Machine-learning estimates, not calculations

ML-estimated HSE06 predicts that potassium in place of one zinc atom paired with manganese substituting for zinc in InGaZnO4 (space group P2/m) (an ordered alloy) has a binding energy (positive if they attract) (between neutral defects) of 1.08 eV.
ML-estimated r2SCAN predicts that vacancy-mediated Ni diffusion in AlN (space group P63mc) (wurtzite, on Al's site, paired with a vacancy of Al, charge -2) has a migration barrier of 2.51 eV.
surrogate HSE06 predicts that C on N's site next to In on B's site in h-BN has a binding energy of the complex formed via C_N(0) + In_B(+1) → C_N–In_B(+1) of 1.27 eV.
estimated HSE06 gives a complex of a single Fe atom replacing Hf and the P_Hf substitutional defect at nearest-neighbour separation in polar orthorhombic HfO2 (space group Pca21) a pair binding energy (Fe_Hf(-2) + P_Hf(+1) → Fe_Hf–P_Hf(-1)) of 0.71 eV.
surrogate r2SCAN predicts that Cr_int^+1 in silicon has an activation energy for migration of 0.73 eV.
ML-predicted HSE06 predicts that Be on Mo's site next to Sc on Mo's site in 2H-MoS2 has a binding energy (attraction positive) for Be_Mo(-2) + Sc_Mo(-1) → Be_Mo–Sc_Mo(-3) of -0.2 eV.
ML-predicted HSE06 gives the 1NN complex of Si substituting for Zr with O at a site normally held by Zr in monoclinic ZrO2 a Fermi-level-dependent binding energy at mid-gap of 0.9 eV.
ML-r2SCAN gives vacancy-mediated Lu_La (V_La partner) [-3] in hexagonal La2O3 a migration barrier of 1.85 eV.
ML-HSE06 gives the O_i defect in the first coordination shell of P at a site normally held by N in wurtzite GaN (space group P63mc) (remark: shallow levels aren't counted) a ε(+3/+2) referenced to the valence band edge of 0.37 eV.
estimated DFT-HSE06 predicts that a pair made of a vanadium interstitial defect and Te at the O position in monoclinic gallium oxide has an E_b (positive if bound) for (Te_{O}–vanadium_{i})^{0} from Te_{O}^{0} + vanadium_{i}^{0} of 0.37 eV.
ML-HSE06 gives one O atom in an interstitial position with P occupying one S site as its nearest neighbour in 2H-WS2 a binding energy for E_F pinned at mid-gap of 0.46 eV.
surrogate HSE06 gives interstitial Cl and F on the O sublattice on neighbouring sites in θ-Al2O3 a fixed-charge binding energy for F_O(+1) + Cl_i(0) → F_O–Cl_i(+1) of 0.44 eV.
ML-HSE06 predicts that an extra Na atom between lattice sites with one Mn atom in an interstitial position as its nearest neighbour in Si2N2O (space group Cmc21) (remark: shallow levels aren't counted) has a ε(+2/+1) − E_V of 2.94 eV.
estimated r2SCAN gives the W_In–V_In complex, q = -3 in In2O3 (space group Ia-3) (bixbyite) a migration enthalpy of 2.7 eV.
estimated HSE06 gives the Mg_Si-Co_i pair in 4H-SiC (space group P63mc) (remark: shallow levels aren't counted) a E(+1/0) − E_VBM of 0.36 eV.
ML-predicted HSE06 predicts that a single Zr atom replacing Ti and P occupying one Ti site side by side in tetragonal SrTiO3 has an energy released by the reaction P_Ti(+1) + Zr_Ti(0) → P_Ti–Zr_Ti(+1) of -0.07 eV.